Learned estimates of DFT results for materials that may not exist (not first-principles results)

crystal & space group & functional & K0 [GPa] \\
\hline
SrTl2S4 & No. 70 & ML-r2SCAN+rVV10 & 39.7 \\